# Properties predicted by machine learning for real and hypothetical materials (not calculations)

## Bi₂CoZr₆ in P6̄2m, No. 189
ML-r2SCAN results
lightness in the CIE L*a*b* color space: 75.9

## La9Er2Zn9Ga8 in Ima2
ML-r2SCAN results
lightness in the CIE L*a*b* color space: 81.5

## Bi₃Sr₂Sc in Pmc2₁, No. 26
ML-r2SCAN+rVV10 results
lightness in the CIE L*a*b* color space: 70.5

## Al₄Au₂ZrGe in R3m, No. 160
ML-r2SCAN results
lightness in the CIE L*a*b* color space: 76.2

## Ga₂AuRu in P4/mmm, No. 123
ML-r2SCAN results
lightness in the CIE L*a*b* color space: 75.9

## PdBaSe₃ in Cmc2₁, No. 36
ML-r2SCAN+rVV10 results
lightness in the CIE L*a*b* color space: 66.6

## Sr4Si4PtRh in R-3
ML-r2SCAN results
lightness in the CIE L*a*b* color space: 72.4

## NiGaZn₄Sb₂ in I4/mmm, No. 139
ML-r2SCAN results
lightness in the CIE L*a*b* color space: 83.7

## LaNiCo2 in P-1
ML-r2SCAN results
lightness in the CIE L*a*b* color space: 79.7

## Ni₅Hf₆AsS₂ in P4mm, No. 99
ML-r2SCAN results
lightness in the CIE L*a*b* color space: 73.4

## HfBaP₂ in P4/nmm, No. 129
ML-r2SCAN results
lightness in the CIE L*a*b* color space: 64.5

## ordered CaCu₂Al₁.₅Ga₀.₅ in P4̄m2, No. 115
ML-r2SCAN results
lightness in the CIE L*a*b* color space: 88.5

## Ir₃Rb₂Ge₂As in Cmcm, No. 63
ML-r2SCAN results
lightness in the CIE L*a*b* color space: 67.9

## IrSr₂Ge in R3m, No. 160
ML-r2SCAN+rVV10 results
lightness in the CIE L*a*b* color space: 73.1

## TlPm4Te3 in Cmmm
ML-r2SCAN+rVV10 results
lightness in the CIE L*a*b* color space: 63.5

## Pd₉Cu₉Zn₁₂Sr₂Ba₆ in P2/m, No. 10
ML-r2SCAN results
lightness in the CIE L*a*b* color space: 80.4

## AuZnZr₂ in P4/mmm, No. 123
ML-r2SCAN results
lightness in the CIE L*a*b* color space: 76.3

## AlZn₁₁Ti in C2/m, No. 12
ML-r2SCAN results
lightness in the CIE L*a*b* color space: 83.2

## GdPtCaSb₂ in P4/mmm, No. 123
ML-r2SCAN results
lightness in the CIE L*a*b* color space: 71.5

## GaMnCa₂C in P4/mmm, No. 123
ML-r2SCAN results
lightness in the CIE L*a*b* color space: 73.7

## AuSbTe₃ in P4/mmm, No. 123
ML-r2SCAN results
lightness in the CIE L*a*b* color space: 92.0

## Nd5Y5Sn6O2 in Fmm2
ML-r2SCAN results
lightness in the CIE L*a*b* color space: 72.2

## Ga₃Rh₉C in P4/mmm, No. 123
ML-r2SCAN results
lightness in the CIE L*a*b* color space: 84.2

## BeAgSb in C2/m, No. 12
ML-r2SCAN results
lightness in the CIE L*a*b* color space: 73.9